Estimates for ideal, clean interfaces

We ran estimated r2SCAN+rVV10 on I41/amd YSi2(101) on P-6m2 GaSe(0001) (remark: this method failed a lab check: work of separation) and found that its work of separation per unit area is 0.6 J m-2.
When CaSnF6(11-20) with a Ru(10-10) overlayer is calculated with estimated r2SCAN+rVV10 (remark: this method failed a lab check: work of separation), the work of separation per unit area is 0.8 J m-2.
When Mo(100) with a HoTe(100) overlayer is calculated with estimated r2SCAN+rVV10, the work of separation per unit area is 2.7 J m-2.
When Tc(10-10) with a Ti6Ge5(011) overlayer is calculated with estimated r2SCAN+rVV10, the work of separation per unit area is 4.3 J m-2.
When Ti3Al(10-10) with a MnPt(101) overlayer is calculated with estimated r2SCAN+rVV10, the work of separation per unit area is 4.2 J m-2.
We ran estimated r2SCAN+rVV10 on Pm-3m TiRu(110) on R-3m KPrS2(10-14) (remark: this method failed a lab check: work of separation) and found that its work of separation per unit area is 1.6 J m-2.
When the Rh(001)–TiSi2(010) (C54 type) interface is calculated with estimated r2SCAN+rVV10 (remark: this method has passed no lab check, and failed one on pairs that react), the interface separation energy is 5.3 J m-2.
When P-62m Pt2Ge(10-10) on P21/c ZrO2(11-1) is calculated with estimated r2SCAN+rVV10 (remark: this method failed a lab check: work of separation), the work of separation per unit area is 1.1 J m-2.
When Zr(10-11) with an YPt3(100) overlayer is calculated with estimated r2SCAN+rVV10, the work of separation per unit area is 5.6 J m-2.
We ran estimated r2SCAN+rVV10 on Fd-3m Pd13Te3(100) on P42/m PdS(001) (remark: this method failed a lab check: work of separation) and found that its work of separation per unit area is 2.3 J m-2.
When P42/mnm RuO2(100) on Im-3m Ta(110) is calculated with estimated r2SCAN+rVV10, the work of separation per unit area is 5.4 J m-2.
When LuPO4(110) with an Ir(110) overlayer is calculated with estimated r2SCAN+rVV10 (remark: this method failed a lab check: work of separation), the work of separation per unit area is 1.1 J m-2.
When C2/m NbAs2(10-1) on Fm-3m Ni(111) is calculated with estimated r2SCAN+rVV10, the work of separation per unit area is 2.8 J m-2.
When PbSe(100) with a SnTe(100) overlayer is calculated with estimated r2SCAN+rVV10, the work of separation per unit area is 0.7 J m-2.
When CuGaO2(01-12) with an InAs(100) overlayer is calculated with estimated r2SCAN+rVV10, the work of separation per unit area is 0.8 J m-2.
We ran estimated r2SCAN+rVV10 on LaGa2(0001) with an As(0001) overlayer and found that its work of separation per unit area is 1.9 J m-2.